Estimated by a model fitted to DFT

Formula & Space group & System & Method & Remark & Result \\
\hline
o-HfO2 & Pca21 & Fe_i-Na_i pair & ML-estimated HSE06 & shallow levels aren't counted & transition level above valence band (+4/+3) 1.65 eV \\
molybdenite (MoS2) & P63/mmc & first-neighbour pair formed by Mg substituting for Mo and one W atom in place of a host Mo atom & ML-estimated HSE06 & shallow levels aren't counted & thermodynamic charge transition level (-2/-3) from the valence band 1.01 eV \\
4H-SiC & P63mc & Ti substituting for Si adjacent to a single Be interstitial & ML-predicted HSE06 & shallow levels aren't counted & location of ε(+1/0) above the valence band edge 2.09 eV \\
monoclinic ZrO2 & - & missing Zr atom beside Re on the Zr site & ML-HSE06 & shallow levels aren't counted & ε(+3/+2) referenced to the valence band edge 1.02 eV \\
orthorhombic Si2N2O & - & substitutional beryllium on the silicon sublattice next to substitutional calcium on the silicon sublattice & ML-estimated HSE06 & shallow levels aren't counted & E(0/-1) − E_VBM 1.69 eV \\
Si-I & - & complex of an extra H atom between lattice sites and an interstitial Li atom at nearest-neighbour separation & ML-predicted HSE06 & shallow levels aren't counted & transition level above valence band (+2/0) 0.09 eV \\
diamond & - & first-neighbour pair formed by substitutional F on the C site and the Li_i defect & estimated HSE06 & shallow levels aren't counted & E(+1/0) − E_VBM 1.85 eV \\
beta-Ga2O3 & C2/m & Mo on Ga's site next to interstitial Ga & ML-estimated HSE06 & shallow levels aren't counted & ε(+1/-1) − E_V 4.15 eV \\
zinc-blende GaAs & - & Ga vacancy with substitutional Cl on the As site as its nearest neighbour & estimated HSE06 & shallow levels aren't counted & 0/-1 charge-state transition energy above the VBM 0.26 eV \\
cubic CaF2 & - & Mo in place of one Ca atom paired with P in place of one F atom & ML-HSE06 & shallow levels aren't counted & ε(+6/+4) above the valence band maximum 2.28 eV \\
2H-WSe2 & P63/mmc & one S atom in place of a host Se atom immediately neighbouring one Ti atom in place of a host W atom & ML-HSE06 & shallow levels aren't counted & -1/-2 ionization level above the VBM 0.73 eV \\
θ-Al2O3 & - & Ba on Al's site next to interstitial O & estimated HSE06 & shallow levels aren't counted & location of ε(+1/0) above the valence band edge 1.33 eV \\
wurtzite GaN & - & F atom occupying a N site next to a Ga_i interstitial & ML-HSE06 & shallow levels aren't counted & ε(+1/0) above the valence band maximum 3.02 eV \\
α-quartz SiO2 & P3221 & one Cu atom in an interstitial position and Lu at a site normally held by Si side by side & surrogate HSE06 & shallow levels aren't counted & thermodynamic charge transition level (0/-2) from the valence band 6.68 eV \\
wurtzite AlN & P63mc & complex of a C_N substitution and an extra, interstitial C atom & surrogate HSE06 & shallow levels aren't counted & +3/+1 charge-state transition energy above the VBM 1.25 eV \\
InGaZnO4 & P2/m & 1NN complex of Ti on the Ga sublattice with Zn on the Ga sublattice, an ordered alloy & surrogate HSE06 & shallow levels aren't counted & (+1/0) level measured from the valence band maximum 0.25 eV \\
zinc-blende CdTe & - & As_Te substitution paired with a chlorine interstitial & ML-predicted HSE06 & shallow levels aren't counted & transition level above valence band (0/-2) 1 eV \\
cubic BN & - & Se on the N site paired with Ti replacing a B atom & ML-predicted HSE06 & shallow levels aren't counted & +2/+1 ionization level above the VBM 2.55 eV \\
bulk 2H-WS2 & - & O_i interstitial beside substitutional S on the W sublattice & ML-HSE06 & shallow levels aren't counted & 0/-1 thermodynamic level (from VBM) 1.03 eV \\
c-In2O3 & - & P on O's site next to Ti on In's site & ML-HSE06 & shallow levels aren't counted & transition level above valence band (+4/+2) 1.43 eV \\
diamond-cubic Ge & - & complex of P substituting for Ge and a N interstitial & ML-estimated HSE06 & shallow levels aren't counted & transition level above valence band (+1/0) 0.05 eV \\
rhombohedral LaAlO3 & R-3c & Mn on the Al sublattice adjacent to the Sb_La substitutional defect & ML-predicted HSE06 & shallow levels aren't counted & transition level above valence band (+2/+1) 2.3 eV \\